ordered SrSi$_{0.5}$Ge$_{1.5}$Au$_{2}$ in P$\bar{4}$m2; ML-DFT-r2SCAN; localised surface plasmon Q factor (−ε$_{1}$/ε$_{2}$) for 633 nm light: 0.39
CaSr$_{2}$S$_{3}$ in P$\bar{3}$m1; ML-r2SCAN+rVV10 and r2SCAN; sum of IR intensities: 2351 km/mol
melt-quenched amorphous (Al$_{2}$O$_{3}$)$_{0.342}$(HfO$_{2}$)$_{0.577}$(SiO$_{2}$)$_{0.081}$; ML-r2SCAN+rVV10 (remark: a learned potential made the glass); avg. bond length: 1.954 angstrom
K(110)/MoB(110) (α-MoB structure) interface; ML-r2SCAN+rVV10 (remark: this method failed a lab check); wetting angle θ: 0 deg
Zr$_{3}$Se in I$\bar{4}$; ML-DFT-r2SCAN; resistivity–mean free path product along the best axis: 32.2 ×10⁻¹⁶ Ω m²
Ag$_{5}$Cu in P$\bar{6}$2m; ML-DFT-r2SCAN; Debye temperature (Θ$_{D}$): 229 K
CsPuTaO6 in Imma; ML-DFT-r2SCAN; cohesion energy: 6.04 eV atom⁻¹
ScAgTeSe in Cc, F$_{Te}$ center; ML-DFT-HSE06 (remark: further charges may be stable); trap depth E$_{c}$ − E$_{t}$ (+1/0): 0.14 eV